Within ML-r2SCAN+U, Rb3Zn2MnF9 in P-3m1 is found to have a m* of holes parallel to the (001) plane of 3.7 m_e.

NbPd4Au4 in I4/mmm was studied in ML-r²SCAN, where its interband part of Im ε(ω) at a photon energy of 5 eV equals 5.46.

Ir₃Ga₆Al₈Mg₁₆ in C2/m, no. 12 was studied in ML-r²SCAN, where its interband part of Im ε(ω) at a photon energy of 1.5 eV equals 38.6.

Within ML-r²SCAN, InRhRuTa in F4̄3m, no. 216 is found to have an interband part of Im ε(ω) at a photon energy of 3 eV of 25.8.

GdFe₃La₄O₁₂ in Amm2, no. 38 was studied in ML-r2SCAN+U, where its gap to the next-higher conduction band in the same spin channel equals 0.02 eV.

Within ML-r²SCAN, Sn₄IrSc₂ in Amm2, no. 38 is found to have an interband part of Im ε(ω) at a photon energy of 5 eV of 9.3.

YSb₉Ta in I4₁/amd, no. 141 was studied in ML-r2SCAN+rVV10, where its electronic DOS g(EF) equals 0.381 per eV per atom.

Ca2BeTi2O7 in P-421m was studied in ML-r2SCAN shifted to the HSE06 gap, where its ideal solar conversion efficiency of a 0.5 micron thick PV cell without phonon-assisted absorption equals 0.0 %.

ZnCa₂F₆ in P4₂/ncm, no. 138 was studied in ML-r²SCAN, where its bulk modulus (K) equals 75 GPa.

LaB₂SeClO₆ in P2, no. 3 was studied in ML-r²SCAN, where its energy offset of the second conduction band from the first equals 0.03 eV.

AgRhBa₆ in R3̄, no. 148 was studied in ML-r²SCAN, where its Pugh's ductility index (B/G) equals 1.85.

Within ML-r²SCAN, Au₉Sn₃Ga₉Mn₁₃Ba₃ in P31m, no. 157 is found to have an electronic DOS g(EF) of 0.386 per eV per atom.